ML estimates for known or invented materials

Task: estimate the ML-PBEsol + SOC result for Sc3Sb2Se in Immm.
Answer: bulk resistivity at room temperature 22.3 μΩ-cm

Task: estimate the ML-r2SCAN result for orthorhombic KPb₄Se₅ in Pmma.
Answer: bulk resistivity at room temperature 127 μΩ-cm

Task: estimate the ML-PBEsol + SOC result for hexagonal ThCoAl in P-62m.
Answer: bulk resistivity at room temperature 58 μΩ-cm

Q: What does ML-PBEsol + SOC give for orthorhombic SrSn in Cmcm?
A: The bulk resistivity at room temperature is 46.3 μΩ-cm.

Task: estimate the ML-PBEsol + SOC result for monoclinic Cu₂AuZn₂ in C2/m.
Answer: bulk resistivity at room temperature 5.2 μΩ-cm

Q: What does ML-PBEsol give for orthorhombic Y₂AgIn₃ in Fmmm?
A: The bulk resistivity at room temperature is 33.5 μΩ-cm.

Q: What does ML-r2SCAN give for hexagonal Cu₂AlSi in P6₃/mmc?
A: The bulk resistivity at room temperature is 7.5 μΩ-cm.

Task: estimate the ML-r2SCAN result for triclinic LiSr₂Ge₃ in P-1.
Answer: bulk resistivity at room temperature 81 μΩ-cm

Q: What does ML-PBEsol give for trigonal Hf₃NiN₂ in P-31m?
A: The bulk resistivity at room temperature is 51 μΩ-cm.

Task: estimate the ML-PBEsol result for Sc3TiGe5 in P63/mcm.
Answer: bulk resistivity at room temperature 45.0 μΩ-cm

Q: What does ML-r2SCAN give for hexagonal Ti₆FeSi₂ in P-62m?
A: The bulk resistivity at room temperature is 77 μΩ-cm.

Task: estimate the ML-PBEsol + SOC result for trigonal Hf₂Se in P-3m1.
Answer: bulk resistivity at room temperature 31.4 μΩ-cm

Task: estimate the ML-r2SCAN result for monoclinic RhPd₃Bi₈ in P2/m.
Answer: bulk resistivity at room temperature 23.0 μΩ-cm

Q: What does ML-r2SCAN give for orthorhombic Y₃Co₂Te in Immm?
A: The bulk resistivity at room temperature is 68 μΩ-cm.

Q: What does ML-r2SCAN give for tetragonal Sc₂MgAl in P4/mmm?
A: The bulk resistivity at room temperature is 26.9 μΩ-cm.

Q: What does ML-r2SCAN give for cubic SrCa₃ZrSn₃Au₁₂ in F-43m?
A: The bulk resistivity at room temperature is 64 μΩ-cm.

Q: What does ML-r2SCAN give for ScZr2Ge3 in Cmcm?
A: The bulk resistivity at room temperature is 35.7 μΩ-cm.

Q: What does ML-r2SCAN give for tetragonal BaSr₂Ga₂ in P4/mbm?
A: The bulk resistivity at room temperature is 102 μΩ-cm.

Task: estimate the ML-r2SCAN result for In2Sn5 in Immm.
Answer: bulk resistivity at room temperature 16.9 μΩ-cm

Task: estimate the ML-r2SCAN result for trigonal MgGeBi₂Pd₅Pt₅ in P3m1.
Answer: bulk resistivity at room temperature 26.7 μΩ-cm

Q: What does ML-r2SCAN give for hexagonal Zr₉C₈Sb₂ in P6/mmm?
A: The bulk resistivity at room temperature is 26.7 μΩ-cm.

Q: What does ML-r2SCAN give for tetragonal HfCuSi in I4/mmm?
A: The bulk resistivity at room temperature is 11.2 μΩ-cm.

Q: What does ML-r2SCAN give for orthorhombic Ba₃Sn₅ in Pnnm?
A: The bulk resistivity at room temperature is 135 μΩ-cm.

Task: estimate the ML-r2SCAN result for hexagonal LaSi₂ in P6/mmm.
Answer: bulk resistivity at room temperature 26.2 μΩ-cm

Task: estimate the ML-PBEsol + SOC result for Cr2FeNiGe4 in Fdd2.
Answer: bulk resistivity at room temperature 122 μΩ-cm

Q: What does ML-r2SCAN give for tetragonal Mg₂MnCuBi₂C₄ in P4/mmm?
A: The bulk resistivity at room temperature is 23.0 μΩ-cm.

Task: estimate the ML-r2SCAN result for rhombohedral ThHg₂ in R-3m.
Answer: bulk resistivity at room temperature 51 μΩ-cm

Task: estimate the ML-PBEsol result for ScIr2Si3 in I4/mmm.
Answer: bulk resistivity at room temperature 56 μΩ-cm

Q: What does ML-r2SCAN give for orthorhombic Sr₂Cu₃Ge in Fmmm?
A: The bulk resistivity at room temperature is 29.5 μΩ-cm.

Task: estimate the ML-PBEsol + SOC result for rhombohedral ordered ZrAs₀.₂₅P₀.₇₅ in R-3m.
Answer: bulk resistivity at room temperature 22.6 μΩ-cm

Task: estimate the ML-r2SCAN result for hexagonal ordered Hf₁.₅Zr₀.₅Pt in P-6.
Answer: bulk resistivity at room temperature 71 μΩ-cm

Q: What does ML-r2SCAN give for hexagonal LaPdB in P-62m?
A: The bulk resistivity at room temperature is 79 μΩ-cm.